# A fitted model's guesses for possibly hypothetical materials

## amorphous gallium silicon oxynitride (Ga0.51Si0.49O1.472N0.182)
ML-r²SCAN with HSE06's shift results
remark: a learned potential made the glass; this method failed a lab check
estimated band gap energy by the Tauc method: 4.34 eV

## Bi2Be2Te5 [P-3m1]
ML-HSE06+D3 results
estimated E_gap: 0.83 eV

## Cs6PdSn2S8 [P-1]
ML-rev-vdW-DF2 results
ΔHf: -1.00 eV atom⁻¹

## Nb3In on a 4H-SiC(000-1) substrate
ML-r²SCAN with HSE06 band edges results
remark: this method failed a lab check
electron barrier height: 1.76 eV

## RbNaPuTe3 [Cmcm]
ML-r²SCAN+rVV10 results
hole mass: 1.62 m_e

## TiRh2 [P-3m1], (10-12) surface
ML-r²SCAN results
WF: 4.48 eV

## CoZn2In [Pmmm], neutral Zn-site vacancy (V_Zn), μ_Zn at the Zn-rich limit
ML-r²SCAN results
defect formation energy: 0.64 eV

## Ga2SiS [I-42d], Mg-on-Ga substitution (Mg_Ga)
ML-DD-RSH-CAM results
remark: further charges may be stable
transition level ε(+/0) measured from the VBM: 0.32 eV

## CoRe3SnGe2(010) [Pmc21]
ML-r²SCAN results
surface energy per unit area: 1.38 J/m2

## In2FeCoNi5 [Cmmm]
ML-r²SCAN results
electron-phonon resistivity at 300 K: 11.0 μΩ cm

## Y5RhZn4 [P4/mmm]
ML-r²SCAN results
bulk modulus B0: 72 GPa

## 1L-Bi2Se3 in contact with Cd(0001)
ML-r²SCAN+rVV10 with HSE06 band edges results
remark: this method failed a lab check
electron barrier height: -0.87 eV

## Ag(100) (Fm-3m)/TaBO4(100) (I41/amd) interface
ML-r²SCAN+rVV10 results
remark: this method failed a lab check
work of separation: 0.73 J/m2

## amorphous hafnium germanium oxynitride (Hf0.74Ge0.26O1.24N0.507)
ML-r²SCAN+rVV10 results
remark: a learned potential made the glass
E_form: -2.66 eV atom⁻¹

## a-Ti0.43Si0.31Y0.26O1.87
ML-HSE06 results
remark: a learned potential made the glass
estimated Eg (with band tails): 4.44 eV

## a-H0.73Si0.14P0.07Zr0.06
ML-r²SCAN results
remark: a learned potential made the glass
density (d): 3.43 g/cm^3